Approximate values from a learned model for possibly hypothetical materials (not simulated directly)

formula	functional	remark	unrelaxed W_sep [J/m2]
Sb3Mo on amorphous ZrO2 with 7 O/nm² between them	ML-r²SCAN	a learned potential made the glass	2.08
Ti3Y on amorphous Al2O3	ML-r²SCAN	a learned potential made the glass	3.92
Pb3W gate electrode on a-Al2O3, with 2 interfacial O atoms per nm²	ML-r²SCAN	a learned potential made the glass	1.05
CaSb gate electrode on a-SiO2	ML-r²SCAN	a learned potential made the glass	1.31
crystalline TaAlC2 gate electrode on a-Al2O3	ML-r²SCAN	a learned potential made the glass	1.67
largely disordered CaMo gate electrode on a-ZrO2, with 7 interfacial O atoms per nm²	ML-r²SCAN	a learned potential made the glass	3.40
Rh3Ti gate electrode on a-HfO2	ML-r²SCAN	a learned potential made the glass	2.32
AgIr gate electrode on a-Al2O3, with 7 interfacial O atoms per nm²	ML-r²SCAN	a learned potential made the glass	2.06
AgCd gate electrode on a-SiO2	ML-r²SCAN	a learned potential made the glass	0.10
crystalline Ta3Mo gate electrode on a-Al2O3, with 2 interfacial O atoms per nm²	ML-r²SCAN	a learned potential made the glass	2.53
crystalline NbTaN2 gate electrode on a-ZrO2	ML-r²SCAN	a learned potential made the glass	2.14
crystalline AlMo on amorphous HfO2	ML-r²SCAN	a learned potential made the glass	2.43
crystalline CoAlC2 gate electrode on a-HfO2	ML-r²SCAN	a learned potential made the glass	2.49
Rh3Ca gate electrode on a-SiO2	ML-r²SCAN	a learned potential made the glass	1.58
Nb3Be gate electrode on a-Al2O3	ML-r²SCAN	a learned potential made the glass	2.78
Sr3Pb gate electrode on a-HfO2	ML-r²SCAN	a learned potential made the glass	2.47
crystalline Ti3YN4 on amorphous Al2O3	ML-r²SCAN	a learned potential made the glass	1.48
Ni3Pt gate electrode on a-Al2O3	ML-r²SCAN	a learned potential made the glass	1.54
CdW gate electrode on a-HfO2	ML-r²SCAN	a learned potential made the glass	0.81
LaTl on amorphous SiO2	ML-r²SCAN	a learned potential made the glass	1.85
MgAg gate electrode on a-ZrO2	ML-r²SCAN	a learned potential made the glass	1.88
BiPt gate electrode on a-HfSiO4, with 4.5 interfacial O atoms per nm²	ML-r²SCAN	a learned potential made the glass	1.22
crystalline WTiC2 gate electrode on a-HfSiO4, with 7 interfacial O atoms per nm²	ML-r²SCAN	a learned potential made the glass	1.51
crystalline W3HfC4 gate electrode on a-HfO2	ML-r²SCAN	a learned potential made the glass	1.98